# Neural-network predictions for possibly hypothetical materials

ML-r²SCAN run on SnGa2 in Cmcm, orthorhombic finished: absorption cross section per unit volume of a small sphere in water from 700 to 1350 nm = 1.1 μm²/μm³
ML-r²SCAN run on Ca4Pd2La in R-3m, rhombohedral finished: absorption cross section per unit volume of a small sphere in water from 700 to 1350 nm = 6.5 μm²/μm³
ML-r²SCAN run on Ba2CuIn in P4/mmm finished: absorption cross section per unit volume of a small sphere in water from 700 to 1350 nm = 9 μm²/μm³
ML-r²SCAN run on C15 SrIr2 finished: absorption cross section per unit volume of a small sphere in water from 700 to 1350 nm = 2.7 μm²/μm³
ML-r²SCAN run on MgZrRhNi in F-43m, cubic finished: absorption cross section per unit volume of a small sphere in water from 700 to 1350 nm = 8.4 μm²/μm³
ML-r²SCAN+rVV10 run on Ba2Ca2BiSbN in I4mm, tetragonal finished: absorption cross section per unit volume of a small sphere in water from 700 to 1350 nm = 13 μm²/μm³
ML-r²SCAN run on Nb3SnS6 in P6_322, hexagonal finished: absorption cross section per unit volume of a small sphere in water from 700 to 1350 nm = 1.8 μm²/μm³
ML-r²SCAN run on GaAg8Ge8Ir7 in P-42m, tetragonal finished: absorption cross section per unit volume of a small sphere in water from 700 to 1350 nm = 4.8 μm²/μm³
ML-r²SCAN run on LaMoCo4 in F-43m, cubic finished: absorption cross section per unit volume of a small sphere in water from 700 to 1350 nm = 3.4 μm²/μm³
ML-r²SCAN run on ZrV3B4 in Pmm2, orthorhombic finished: absorption cross section per unit volume of a small sphere in water from 700 to 1350 nm = 4.6 μm²/μm³
ML-r²SCAN run on Ta2Ir5As in Pbam finished: absorption cross section per unit volume of a small sphere in water from 700 to 1350 nm = 3.2 μm²/μm³
ML-r²SCAN run on Zr7Ir2Pt2 in Imm2, orthorhombic finished: absorption cross section per unit volume of a small sphere in water from 700 to 1350 nm = 4.6 μm²/μm³
ML-r²SCAN run on CaCrAsPt6Au in P1, triclinic finished: absorption cross section per unit volume of a small sphere in water from 700 to 1350 nm = 4.0 μm²/μm³
ML-r²SCAN run on TiPtAs in P-62m, hexagonal finished: absorption cross section per unit volume of a small sphere in water from 700 to 1350 nm = 4.6 μm²/μm³
ML-r²SCAN run on Sr6Sc3Ni14Bi6Rh7 in P-3c1, trigonal finished: absorption cross section per unit volume of a small sphere in water from 700 to 1350 nm = 5.5 μm²/μm³
ML-r²SCAN run on MoNi2Rh in Pmmn, orthorhombic finished: absorption cross section per unit volume of a small sphere in water from 700 to 1350 nm = 2.4 μm²/μm³